Estimates for ideal, clean interfaces

ML-estimated r2SCAN+rVV10 gives the Cd(0001)–TaN(001) (rock salt structure) interface (remark: this method has passed no lab check, and failed one on pairs that react) a work of separation of 1.23 J/m². ML-estimated r2SCAN+rVV10 predicts that C2/m Ni3Sn4(001) on P4/mmm TaRu(111) has a work of separation of 3.46 J/m². ML-estimated r2SCAN+rVV10 predicts that I4/mcm Zr2Si(101) on P63/mmc Mg(0001) has a work of separation of 1.91 J/m². ML-estimated r2SCAN+rVV10 gives the FeB-type TiB(101)/cubic LaMg(110) interface a work of separation of 2.84 J/m².